# Properties predicted by machine learning for possibly hypothetical materials

Compound	Space group	System	Method	Result
TaNbO₂F₆	P2₁/c, #14	-	ML-r2SCAN+rVV10	constant-volume specific heat capacity at 298 K 0.474 J/(g K)
La₂SbB	R3m, #160	-	ML-r2SCAN+rVV10	interband imaginary permittivity ε″ at 2 eV 12.4
Hf6ScIn6Hg5Au6	R-3m	-	ML-r2SCAN meta-GGA	N(EF) 0.359 per eV per atom
Ba₇PtAu₄	Cm, #8	neutral Ba vacancy, Ba-rich regime	ML-r2SCAN meta-GGA	total magnetic moment change ΔM 0.00 Bohr magnetons
Cu₃Ga₂VO₆	C2/m, #12	at 300 kelvin	ML-r2SCAN+U	frequency ω at which the normalized cumulative κL reaches 90% 201 1/cm
Na2Al2Zn2FeH14	Pbam	-	ML-r2SCAN meta-GGA	bulk modulus (K) 35 GPa
Cs₈Tl₄InGa₃Bi₈	P321, #150	-	ML-r2SCAN+SOC	valence-band linear Rashba/Dresselhaus spin-splitting coefficient 0.5135 eV Å
ScPt₃(111) (Pm3̄m)/AlGa₃N₄(010) (Cm) [wurtzite (11-20)] interface	-	-	ML-r2SCAN+rVV10	interface dipole 0.27 eV